Machine-learning estimates, not calculations

antiperovskite Ti3InN(100)/cubic CdTe(100) was studied in surrogate r2SCAN+rVV10 (remark: this method failed a lab check: work of separation), where its work of separation equals 1.77 J/m².

Within surrogate r2SCAN+rVV10, C54-type TiSi2(010) covered by Zr(0001) (remark: this method has passed no lab check, and failed one on pairs that react) is found to have a work of separation of 3.74 J/m².

Within surrogate r2SCAN+rVV10, Pm-3n V3Ge(111) on R-3m Pt3Te4(0001) is found to have a work of separation of 2.73 J/m².

P63/mmc Ti(10-10) on I4/mcm RbN3(100) was studied in surrogate r2SCAN+rVV10 (remark: this method failed a lab check: work of separation), where its work of separation equals 1.08 J/m².

TaN(11-20) [P-62m]/L12 NbIr3(100) was studied in surrogate r2SCAN+rVV10, where its work of separation equals 3.82 J/m².

Within surrogate r2SCAN+rVV10, tetragonal KAlF4(001)/trirutile Bi2MgO6(100) is found to have a work of separation of 0.26 J/m².

R32 Ni3S2(21-31) on P-6m2 TaN(10-11) was studied in surrogate r2SCAN+rVV10, where its work of separation equals 3.13 J/m².

Within surrogate r2SCAN+rVV10, fcc Au(110)/tetragonal CoGa3(111) is found to have a work of separation of 2.33 J/m².

hexagonal Nb4AlC3(0001)/orthorhombic RuB2(100) was studied in surrogate r2SCAN+rVV10, where its work of separation equals 4.71 J/m².

Within surrogate r2SCAN+rVV10, Cmcm NbB(010) on Pna21 MgSiN2(100) (remark: this method failed a lab check: work of separation) is found to have a work of separation of 2.76 J/m².

Within surrogate r2SCAN+rVV10, Im-3m Ta(100) on P212121 BaGeO3(001) (remark: this method failed a lab check: work of separation) is found to have a work of separation of 1.37 J/m².

Within surrogate r2SCAN+rVV10, hexagonal Cr2AlC(0001)/tetragonal BaCu2O2(100) (remark: this method failed a lab check: work of separation) is found to have a work of separation of 1.87 J/m².

rhombohedral NaHF2(01-12)/cubic TiCoSb(110) was studied in surrogate r2SCAN+rVV10, where its work of separation equals 0.5 J/m².

orthorhombic PtSi(101)/orthorhombic YSi(111) was studied in surrogate r2SCAN+rVV10, where its work of separation equals 2.72 J/m².

Fm-3m PbTe(100) on P-4m2 CdZnTe2(001) [zincblende (100)] was studied in surrogate r2SCAN+rVV10, where its work of separation equals 0.54 J/m².

trigonal PtSe2(0001)/cubic SiC2N4(111) was studied in surrogate r2SCAN+rVV10 (remark: this method failed a lab check: work of separation), where its work of separation equals 0.34 J/m².

Within surrogate r2SCAN+rVV10, BaO(001) covered by Mg(0001) (remark: this method failed a lab check: a work of adhesion's change between two substrates) is found to have a work of separation of 0.63 J/m².

Within surrogate r2SCAN+rVV10, N-ended MoN(11−20) covered by Al(001) (remark: this method has passed no lab check, and failed one on pairs that react) is found to have a work of separation of 1.97 J/m².

Within surrogate r2SCAN+rVV10, orthorhombic PdP2O6(010)/PbFCl-type LaSF(001) is found to have a work of separation of 0.63 J/m².

orthorhombic GeS(100)/trigonal CaMg2N2(0001) was studied in surrogate r2SCAN+rVV10, where its work of separation equals 0.62 J/m².

D022 NbGa3(101)/pyrochlore Bi2Ru2O7(111) was studied in surrogate r2SCAN+rVV10, where its work of separation equals 2.33 J/m².

cubic PbS(110)/cubic Ge(110) was studied in surrogate r2SCAN+rVV10, where its work of separation equals 1.07 J/m².

Within surrogate r2SCAN+rVV10, cubic Ni3Ge(110)/pyrochlore Bi2Ir2O7(110) is found to have a work of separation of 3.11 J/m².

Within surrogate r2SCAN+rVV10, hexagonal Nb3Te4(10-10)/trigonal SrZn2As2(0001) (remark: this method failed a lab check: work of separation) is found to have a work of separation of 0.95 J/m².

Within surrogate r2SCAN+rVV10, β-Mo2N(100)/fcc Au(100) is found to have a work of separation of 3.09 J/m².

loellingite FeAs2(101)/tetragonal Cu2ZnSiTe4(001) was studied in surrogate r2SCAN+rVV10, where its work of separation equals 1.05 J/m².

scheelite CaWO4(101)/orthorhombic Pb3O4(110) was studied in surrogate r2SCAN+rVV10, where its work of separation equals 0.8 J/m².

Within surrogate r2SCAN+rVV10, R-3m RbTbS2(10-14) on F-43m ScNiSb(110) is found to have a work of separation of 0.88 J/m².

tetragonal Nb4N5(001)/cubic TiN(100) was studied in surrogate r2SCAN+rVV10, where its work of separation equals 2.05 J/m².

Within surrogate r2SCAN+rVV10, trigonal Sb2Te(0001)/tetragonal Dy2O2Te(102) (remark: this method failed a lab check: work of separation) is found to have a work of separation of 0.31 J/m².

orthorhombic InS(100)/perovskite CaSnO3(001) was studied in surrogate r2SCAN+rVV10, where its work of separation equals 0.71 J/m².

cubic Cu3NbSe4(110)/α-SrTa2O6(100) was studied in surrogate r2SCAN+rVV10, where its work of separation equals 0.99 J/m².